Estimated by a model fitted to DFT

a film of CoSn2(100) on BaPdS2(110) was studied in estimated r2SCAN+rVV10 (remark: this method failed a lab check: work of separation), where its interface separation energy equals 0.7 J/m2.
Within estimated r2SCAN+rVV10, a film of Pt(100) on ZrIr3(110) is found to have an interface separation energy of 5.2 J/m2.
Within estimated r2SCAN+rVV10, a film of FeNi(001) on Nb3Te4(10-10) is found to have an interface separation energy of 2 J/m2.
a film of RbCaF3(110) on PbTe(100) was studied in estimated r2SCAN+rVV10, where its interface separation energy equals 0.4 J/m2.
a film of Ba3Nb2O8(01-12) on SrAs(10-10) was studied in estimated r2SCAN+rVV10, where its interface separation energy equals 1.1 J/m2.
Within estimated r2SCAN+rVV10, a film of Ag(100) on GaO2H(100) (remark: this method failed a lab check: work of separation) is found to have an interface separation energy of 0.6 J/m2.
a film of Pd3B(010) on Co2Si(001) was studied in estimated r2SCAN+rVV10, where its interface separation energy equals 3.2 J/m2.
Within estimated r2SCAN+rVV10, a film of YIr2(111) on Pt(111) is found to have an interface separation energy of 4.6 J/m2.